Estimated by a model fitted to DFT

When S_int [0] in Al2O3 (corundum) is calculated with surrogate r2SCAN, the activation energy for migration is 1.49 eV.
When Br(Au) diffusing via V(Au) in Au (fcc) is calculated with estimated r2SCAN, the migration barrier is 0.53 eV.
We ran estimated r2SCAN on the interstitial P atom, q = +1 in 4H-SiC and found that its rate-limiting migration barrier is 1.53 eV.
When Cu on Hf moving with a neighbouring V_Hf in charge state -6 in HfO2 (polar orthorhombic) is calculated with estimated r2SCAN, the hopping barrier for long-range diffusion is 2.26 eV.
We ran estimated r2SCAN on the Zn_Ti–V_Ti complex, q = -6 in TiO2 (anatase) and found that its migration barrier is 2.07 eV.
When Ni migration by the interstitial mechanism in GaSb (F-43m) (zinc-blende, charge +1) is calculated with surrogate r2SCAN, the migration barrier is 0.33 eV.
When the -1 state of As_O bound to a nearest-neighbour O vacancy in Y2O3 (bixbyite) is calculated with ML-predicted r2SCAN, the migration barrier is 2.79 eV.
When I_int, q = +1 in Si3N4 (P63/m) (β-phase) is calculated with surrogate HSE06, the migration energy is 0.25 eV.
We ran ML-estimated r2SCAN on Re_Sc bound to a nearest-neighbour Sc vacancy in charge state -1 in bixbyite Sc2O3 and found that its activation energy for migration is 3.32 eV.
We ran surrogate r2SCAN on Ge migration by the interstitial mechanism in SnO2 (P42/mnm) (rutile, charge 0) and found that its migration barrier is 0.64 eV.
When Pt migration by the interstitial mechanism in MgO (Fm-3m) (rock-salt, charge 0) is calculated with surrogate r2SCAN, the migration barrier is 0.87 eV.
We ran ML-r2SCAN on Se on P moving with a neighbouring V_P with charge -2 in InP (zinc-blende) and found that its kinetic barrier to long-range diffusion is 2.47 eV.
When diffusing B interstitials [+1] in YOF (R-3m) (rhombohedral) is calculated with estimated r2SCAN, the kinetic barrier to long-range diffusion is 1.07 eV.
When the Be interstitial, q = 0 in La2O3 (P-3m1) (hexagonal) is calculated with estimated HSE06, the migration enthalpy is 1.11 eV.
We ran estimated r2SCAN on Si_Te with a neighbouring V_Te carrying total charge 0 in ZnTe (F-43m) (zinc-blende) and found that its long-range migration barrier is 1.64 eV.
When vacancy-mediated Pt_Si (V_Si partner), q = 0 in Si (Fd-3m) (diamond-cubic) is calculated with estimated r2SCAN, the migration barrier is 1.4 eV.
We ran ML-r²SCAN on vanadium diffusing interstitially in orthorhombic disilicon dinitride oxide (No. 36) (charge state +1) and found that its migration barrier is 0.5 eV.
We ran ML-estimated r2SCAN on the C_Si–V_Si complex in CoSi2 (fluorite-type) and found that its diffusion barrier is 1.8 eV.
When W migration by the interstitial mechanism in GeO2 (P3121) (α-quartz, charge +6) is calculated with ML-estimated HSE06, the diffusion barrier is 1.67 eV.
We ran estimated r2SCAN on interstitial B [+1] in Ga2O3 (β-phase) and found that its migration barrier is 1.19 eV.
We ran surrogate HSE06 on Cr migration by the interstitial mechanism in HfZrO4 (Pc) (ordered ferroelectric, charge +2) and found that its migration enthalpy is 2.42 eV.
When As migration by the interstitial mechanism in ZnSe (F-43m) (zinc-blende, charge -1) is calculated with estimated r2SCAN, the migration barrier is 0.65 eV.
We ran ML-estimated HSE06 on the +1 state of mobile interstitial Ni in BAs (F-43m) (zinc-blende) and found that its kinetic barrier to long-range diffusion is 1.12 eV.
When vacancy-assisted I on O sites (with V_O) with charge +1 in BeO (wurtzite) is calculated with estimated r2SCAN, the energy barrier for diffusion (excluding formation) is 5.02 eV.
When Pd atom at an interstitial site in charge state +1 in Ge (diamond-cubic) is calculated with surrogate r2SCAN, the long-range migration barrier is 0.14 eV.
We ran surrogate HSE06 on migration of interstitial Ni in ZrO2 (P21/c) (monoclinic, charge +3) and found that its kinetic barrier to long-range diffusion is 3.27 eV.
When the N interstitial in the +1 charge state in GaP (zinc-blende) is calculated with ML-r2SCAN, the migration barrier is 1.47 eV.
We ran surrogate r2SCAN on N interstitial [-3] in zinc-blende ZnS and found that its migration barrier is 1.68 eV.
We ran ML-predicted r2SCAN on interstitially diffusing Pt carrying total charge +2 in BN (F-43m) (zinc-blende) and found that its kinetic barrier to long-range diffusion is 2.15 eV.
We ran surrogate r2SCAN on Ag(i) in charge state +1 in Cu2O (cuprite) and found that its migration barrier is 0.3 eV.
When W migration by the vacancy mechanism in GaAs (F-43m) (zinc-blende, on Ga's site, paired with a vacancy of Ga, charge 0) is calculated with ML-estimated r2SCAN, the migration energy is 2.2 eV.
When Sb atom at an interstitial site carrying total charge +5 in fluorite CaF2 is calculated with estimated HSE06, the migration barrier is 3.05 eV.